Estimated by a model fitted to DFT

Pm-3m MgPd(110) on I-42d CuInS2(110)
functional: ML-r²SCAN+rVV10
remark: this method failed a lab check: work of separation
W_sep: 1.4 J/m²

Fm-3m CeO2(111) on P63mc CdBr2(0001) [4H polytype]
functional: ML-r²SCAN+rVV10
W_sep: 0.3 J/m²

I-42d AgAlSe2(101)/Fm-3m SrS(100) interface
functional: ML-r²SCAN+rVV10
W_sep: 0.6 J/m²

P42/mnm Ti2N(210) on I4/mcm TiSb2(112)
functional: ML-r²SCAN+rVV10
W_sep: 2.9 J/m²